Approximate values from a learned model for known or invented materials

| Formula | Space group | Functional | Theoretical density [g/cm³] |
|---|---|---|---|
| rubidium neodymium tetraphosphate | C2/c | ML-r²SCAN | 3.52 |